A fitted model's guesses for possibly hypothetical materials (not simulated directly)

* I41/amd MoB(001) on R-3 MgTiO3(0001): ML-r2SCAN+rVV10 (remark: this method failed a lab check) ideal work of separation (W_sep) 0.97 J/m2
* AuAl2 on Ge(001): ML-r2SCAN with HSE06 band edges (remark: this method failed a lab check) n-type barrier height 0.67 eV
* Zn2Sc3 in P-3m1: ML-DFT-r2SCAN shear elastic modulus 38.4 GPa
* Au(111)/1L-PdS2: ML-r2SCAN+rVV10 with HSE06 band edges (remark: this method failed a lab check) n-type barrier height 0.59 eV
* amorphous Hf49Ge22Lu19Al10 oxide: ML-r2SCAN with HSE06's shift (remark: a learned potential made the glass; this method failed a lab check) predicted Tauc-plot optical bandgap 5.29 eV
* amorphous Si0.69Y0.31O1.001N0.563: ML-DFT-r2SCAN (remark: a learned potential made the glass) low-frequency dielectric constant 10.3
* Ba2ScF7 in P-1, triclinic, scandium–barium anti-site defect pair, charge: 0: ML-DFT-r2SCAN formation energy of a close antisite pair 2.30 eV
* MgNb2V4Te4O8 in P-4m2, tetragonal: ML-DFT-r2SCAN (remark: without LO-TO splitting) ω_max(Γ) 667 cm⁻¹